Estimates, from a fitted model

ML-estimated high-frequency relative permittivity
Cl16Tc7 = 5.2
AlRbS2 (I-42d) = 3.62
Zn5.7GaSn0.3O8 = 3.64
SrCa2In2O6 = 3.69
YMnB2F11 = 1.91
Ag5Sn2F13 = 2.33
Nb2NiS5 = 22.7
FHfN (R-3m) = 4.88
Ho2O7Os2 = 6.7
Al0.16B0.48In0.13Ga0.23N = 4.52
ZnS0.99O0.01 = 5.1
CrSe3Ti = 13.5
LiNbSiO5 (Pnma) = 3.64
Ca2MgSb2 = 8.9
O2Tm = 3.84
Zr0.58Ti0.42PbO3 = 5.8
MnNiO8Ru3 = 9.1
Cs2F6Fe = 2.20
Ag6Te5Zr = 10.3
Ge4S10Sc4Se2W = 7.4
Sb1.88As0.12Se3 = 15.5
SO = 3.18
Al12Ca2Mg2O22 = 2.59
Sn0.5Pr0.5O1.9 = 4.17